Surrogate-model predictions

According to ML-r2SCAN, Al_i migration in In2O3 (space group Ia-3) (bixbyite, charge state +1) has a migration barrier of 1.32 eV.

According to estimated r2SCAN, migration of the Re_Al–v_Al pair in AlN (charge state -2) has a migration barrier of 2.89 eV.

According to ML-predicted HSE06, La migration by the interstitial mechanism in ZrO2 (space group P42/nmc) (tetragonal, charge +3) has a migration barrier of 2.35 eV.

At the surrogate r2SCAN level, N_i migration in HfO2 (space group P21/c) (monoclinic, charge state -3) shows a migration barrier of 2.32 eV.

According to estimated r2SCAN, As_i migration in SiC (space group F-43m) (3C, charge state +2) has a migration barrier of 2.68 eV.

According to surrogate HSE06, Sn_i migration in ZrSiO4 (space group I41/amd) (zircon-type, charge state +4) has a migration barrier of 1.42 eV.

According to ML-predicted HSE06, S_i migration in YOF (space group R-3m) (rhombohedral, charge state -2) has a migration barrier of 1.86 eV.

According to surrogate r2SCAN, migration of the I_O–v_O pair in SrTiO3 (space group I4/mcm) (tetragonal, charge state +3) has a migration barrier of 1.28 eV.

At the ML-predicted HSE06 level, Au_i migration in LaAlO3 (space group R-3c) (rhombohedral, charge state +3) shows a migration barrier of 2.26 eV.

According to ML-predicted HSE06, Br_i migration in CdTe (charge state +1) has a migration barrier of 0.68 eV.

At the ML-r2SCAN level, migration of the Fe_Mg–v_Mg pair in MgO (charge state -1) shows a migration barrier of 2.28 eV.

According to ML-HSE06, migration of the Ta_Sc–v_Sc pair in Sc2O3 (space group Ia-3) (bixbyite, charge state -3) has a migration barrier of 3.14 eV.

At the estimated r2SCAN level, Pd migration by the interstitial mechanism in Al2O3 (space group C2/m) (θ-phase, charge +1) shows a migration barrier of 0.37 eV.

At the ML-estimated r2SCAN level, Ga_i migration in Y3Al5O12 (space group Ia-3d) (garnet, charge state +1) shows a migration barrier of 0.66 eV.

According to ML-r2SCAN, migration of the As_S–v_S pair in ZnS (space group F-43m) (zinc-blende, charge state 0) has a migration barrier of 2.25 eV.

At the ML-r2SCAN level, H_i migration in ZnO (charge state -1) shows a migration barrier of 1.05 eV.

According to estimated r2SCAN, Ta_i migration in SnO (space group P4/nmm) (tetragonal, charge state +3) has a migration barrier of 1.25 eV.

According to ML-estimated r2SCAN, Cr_i migration in C (space group Fd-3m) (diamond-cubic, charge state +1) has a migration barrier of 2.13 eV.

According to ML-predicted r2SCAN, Br_i migration in BN (space group P63/mmc) (hexagonal, charge state +3) has a migration barrier of 0.66 eV.

According to surrogate r2SCAN, Mo migration by the interstitial mechanism in Si2N2O (space group Cmc21) (orthorhombic, charge +1) has a migration barrier of 0.49 eV.

At the estimated r2SCAN level, La_i migration in GeO2 (space group P42/mnm) (rutile, charge state +3) shows a migration barrier of 1.93 eV.

At the estimated r2SCAN level, migration of the Ca_Ga–v_Ga pair in GaSb (charge state +2) shows a migration barrier of 1.76 eV.

According to ML-estimated r2SCAN, migration of the La_Mo–v_Mo pair in Mo has a migration barrier of 1.8 eV.

According to ML-r2SCAN, migration of the C_O–v_O pair in BeO (space group P63mc) (wurtzite, charge state 0) has a migration barrier of 3.03 eV.

At the ML-estimated r2SCAN level, P_i migration in GaN (charge state +5) shows a migration barrier of 2.24 eV.

According to ML-estimated r2SCAN, migration of the Se_O–v_O pair in TiO2 (space group P42/mnm) (rutile, charge state +2) has a migration barrier of 1.84 eV.

According to surrogate r2SCAN, Nb_i migration in Ga2O3 (space group C2/m) (β-phase, charge state +4) has a migration barrier of 1.33 eV.

According to ML-estimated r2SCAN, vacancy-mediated vanadium diffusion on the iridium sublattice in Ir has a migration barrier of 2.3 eV.

According to surrogate r2SCAN, migration of the Zn_Si–v_Si pair in NiSi (space group Pnma) (orthorhombic) has a migration barrier of 1.7 eV.

According to ML-predicted r2SCAN, migration of the Ni_Co–v_Co pair in Co (space group P63/mmc) (hcp) has a migration barrier of 0.81 eV.

According to ML-estimated r2SCAN, Sb migration by the interstitial mechanism in SiO2 (space group P3221) (α-quartz, charge +5) has a migration barrier of 1.3 eV.

At the ML-estimated r2SCAN level, migration of the Sn_Zn–v_Zn pair in ZnTe (charge state 0) shows a migration barrier of 1.51 eV.